At the ML-r2SCAN+rVV10 level, TlYSnBr$_{6}$ in Cm shows an average electron effective mass of 1.2 m_0. According to ML-r2SCAN+rVV10, amorphous Mg36Al35Si29 oxide (remark: a learned potential made the glass) has a density (d) of 2.9 g cm⁻³. According to ML-DFT-r2SCAN, Nb$_{2}$CrRu in Fm$\bar{3}$m has a Drude plasma frequency of 4.1 eV. At the ML-r2SCAN with HSE06 band edges level, F on O's site in CaZn2(AsO4)2 in P21/c (remark: further charges may be stable) shows a (0/+) charge transition level above the VBM of 3.2 eV. At the ML-r2SCAN+U+rVV10 level, Ga$_{3}$Fe$_{2}$Bi$_{3}$O$_{12}$ in C2/c shows an enthalpy of formation of -1.7 eV atom⁻¹. According to ML-r2SCAN with HSE06 band edges, a niobium-on-lanthanum antisite defect (Nb$_{La}$) in LaNbO$_{4}$ in C2/c (in the growth that favours it most) (remark: further charges may be stable) has an E$_{form}$ (E$_{F}$ at midgap) of 0.4 eV. According to ML-DFT-r2SCAN, CaAu$_{2}$F$_{8}$ (110) in I422 (from the bulk band edges) has an ionization potential of 9.4 eV. According to ML-B3LYP, Ba$_{7}$ZnSe$_{8}$O$_{32}$ in P1 has a static dielectric constant κ of 9. At the ML model of a dielectric-dependent hybrid + SOC level, the junction between β-Al$_{0.75}$In$_{0.25}$GaO$_{3}$ and β-Al$_{0.75}$In$_{0.5}$Ga$_{0.75}$O$_{3}$, strained to β-Al$_{0.75}$In$_{0.25}$GaO$_{3}$ (001) (remark: this method failed a lab check) shows a band offset VBM(β-Al$_{0.75}$In$_{0.25}$GaO$_{3}$) − VBM(β-Al$_{0.75}$In$_{0.5}$Ga$_{0.75}$O$_{3}$) of -0.1 eV. At the ML-DFT-HSE06 level, Mg$_{6}$ZnAlSbTe$_{7}$ in Pmn2$_{1}$ shows a predicted VBM–CBM gap of 2.6 eV. According to ML-r2SCAN+U+rVV10, CsRb$_{2}$Zn$_{3}$Cl$_{9}$ in R$\bar{3}$m has an average electron effective mass of 0.4 m_0. According to ML-r2SCAN with HSE06's shift, amorphous Si78Ba22 oxynitride with 67% N (remark: a learned potential made the glass; this method failed a lab check) has a predicted optical gap E$_{opt}$ from Tauc extrapolation of 4.3 eV. According to ML-DFT-r2SCAN, a neutral tellurium-site vacancy (V$_{Te}$) in CsBe$_{2}$Ag$_{3}$Te$_{3}$S$_{2}$ in Iba2 (Te-rich) has a formation energy E$_{f}$ of 0.9 eV. At the ML-r2SCAN+U level, Hf$_{2}$Ni$_{15}$O$_{31}$ in P$\bar{3}$m1 shows a predicted VBM–CBM gap of 0.7 eV. According to ML-DFT-r2SCAN, the (101) surface of LiMgSbO4 in Imma has a γ$_{surf}$ of 1.2 J/m2. According to ML-DFT-r2SCAN, Ta$_{6}$In$_{3}$Ga$_{2}$Sb$_{3}$Pd$_{4}$ in I$\bar{4}$2d (remark: without LO-TO splitting) has a highest-frequency Γ mode without LO–TO splitting of 254 cm-1.